# A fitted model's guesses for possibly hypothetical materials

At the ML-DFT-r2SCAN level, BaPdH3 (P63/mmc) (remark: without LO-TO splitting) shows a top zone-centre optical mode of 1573 cm⁻¹.
According to ML-DFT-r2SCAN, ν-neodymium orthoborate (remark: without LO-TO splitting) has a top zone-centre optical mode of 1366 cm⁻¹.
At the ML-DFT-r2SCAN level, rhombohedral CGaHf2 (R3m, #160) (remark: without LO-TO splitting) shows a top zone-centre optical mode of 590 cm⁻¹.
According to ML-DFT-r2SCAN, hexagonal Fr3Ga3Ge2O12Si (P63, #173) (remark: without LO-TO splitting) has a top zone-centre optical mode of 988 cm⁻¹.
According to ML-DFT-r2SCAN, cubic BiMgNi (F-43m, #216) (remark: without LO-TO splitting) has a top zone-centre optical mode of 222 cm⁻¹.
At the ML-DFT-r2SCAN level, Ba2BeCdB2O7 (P-1) (remark: without LO-TO splitting) shows a top zone-centre optical mode of 1300 cm⁻¹.
According to ML-DFT-r2SCAN, monoclinic O6TiY2Zn (P21/c, #14) (remark: without LO-TO splitting) has a top zone-centre optical mode of 684 cm⁻¹.
According to ML-r²SCAN+rVV10, FrK2Cu3P2 (R-3m) (remark: without LO-TO splitting) has a top zone-centre optical mode of 374 cm⁻¹.
At the ML-DFT-r2SCAN level, tetragonal Cu2F2SSr2Te (P4mm, #99) (remark: without LO-TO splitting) shows a top zone-centre optical mode of 309 cm⁻¹.
According to ML-r²SCAN+rVV10, hexagonal PSe3Y (P63/m, #176) (remark: without LO-TO splitting) has a top zone-centre optical mode of 451 cm⁻¹.
At the ML-DFT-r2SCAN level, orthorhombic BaSe8Y2Zr2 (Pbam, #55) (remark: without LO-TO splitting) shows a top zone-centre optical mode of 253 cm⁻¹.
At the ML-r²SCAN+U level, triclinic FeMgO6Y2 (P-1, #2) (remark: without LO-TO splitting) shows a top zone-centre optical mode of 695 cm⁻¹.
At the ML-r²SCAN+rVV10 level, orthorhombic GaS2 (I222, #23) (remark: without LO-TO splitting) shows a top zone-centre optical mode of 454 cm⁻¹.
According to ML-DFT-r2SCAN, Al4In6Bi2Sb3P9 (P212121) (remark: without LO-TO splitting) has a top zone-centre optical mode of 420 cm⁻¹.
According to ML-DFT-r2SCAN, Ag2CuGeS4 (P1) (remark: without LO-TO splitting) has a top zone-centre optical mode of 372 cm⁻¹.
At the ML-DFT-r2SCAN level, monoclinic BaGaNbO5 (C2/c, #15) (remark: without LO-TO splitting) shows a top zone-centre optical mode of 862 cm⁻¹.